Estimates, from a fitted model

Table. ML-estimated band gap [electron volts].
Nd3MoBr3O6: 2.9
KCd4Ga5S12: 2.9
Zn0.06Co1.94GeO4: 3.3
Fe1 H2 S2: 2.4
LiTcO4.2N2.8H6: 3.0
C2 Li4 Mn1 S8: 3.1
C2 Cl2 Mn1 O2: 3.9
Fm-3m Cd0.93Ga0.07O: 2.7